Surrogate-model predictions

{"formula": "V8N(100) with a Ni3Sn4(001) overlayer", "xc": "surrogate r2SCAN+rVV10", "work of separation W_sep [J m-2]": 3.89}
{"formula": "PtF4(100) with a ZnPdF6(01-12) overlayer", "xc": "surrogate r2SCAN+rVV10", "work of separation W_sep [J m-2]": 0.92}
{"formula": "Nb(110) on B-ended TaB2(0001) (aluminium diboride structure)", "xc": "surrogate r2SCAN+rVV10", "remark": "this method has passed no lab check, and failed one on pairs that react", "work of separation W_sep [J m-2]": 5.81}
{"formula": "AlSb(100) with a TiO(20-1) overlayer", "xc": "surrogate r2SCAN+rVV10", "remark": "this method failed a lab check: work of separation", "work of separation W_sep [J m-2]": 1.7}
{"formula": "Pt5Se4(001) with a Co2MnGa(110) overlayer", "xc": "surrogate r2SCAN+rVV10", "work of separation W_sep [J m-2]": 2.19}
{"formula": "P6/mmm HfB2(10-11) on Fm-3m NbC(100)", "xc": "surrogate r2SCAN+rVV10", "work of separation W_sep [J m-2]": 2.95}
{"formula": "CuTe(001) with a NiSb(0001) overlayer", "xc": "surrogate r2SCAN+rVV10", "work of separation W_sep [J m-2]": 1.49}
{"formula": "Pd7Se2(100) with a Ta2N(0001) overlayer", "xc": "surrogate r2SCAN+rVV10", "work of separation W_sep [J m-2]": 4.53}
{"formula": "YPtSb(110) with an InGaP2(112) [zincblende (110)] overlayer", "xc": "surrogate r2SCAN+rVV10", "work of separation W_sep [J m-2]": 1.27}
{"formula": "LaGaO3(001) with a HfGe2(010) overlayer", "xc": "surrogate r2SCAN+rVV10", "remark": "this method failed a lab check: work of separation", "work of separation W_sep [J m-2]": 2.14}
{"formula": "Pm-3m LaPb3(100) on Pnma Nb2C(100)", "xc": "surrogate r2SCAN+rVV10", "work of separation W_sep [J m-2]": 2.44}
{"formula": "Te3SeO8(001) with a LiC(011) overlayer", "xc": "surrogate r2SCAN+rVV10", "work of separation W_sep [J m-2]": 0.43}
{"formula": "Ir2Si(010) with a Cu(110) overlayer", "xc": "surrogate r2SCAN+rVV10", "work of separation W_sep [J m-2]": 3.62}
{"formula": "Ag2SiO3(001) with a PbSe(100) overlayer", "xc": "surrogate r2SCAN+rVV10", "work of separation W_sep [J m-2]": 1.21}
{"formula": "Sn2S3(101) with a ZrMo2(110) overlayer", "xc": "surrogate r2SCAN+rVV10", "remark": "this method failed a lab check: work of separation", "work of separation W_sep [J m-2]": 3.11}
{"formula": "F-43m CdS(100) on Fm-3m RbI(100)", "xc": "surrogate r2SCAN+rVV10", "work of separation W_sep [J m-2]": 0.33}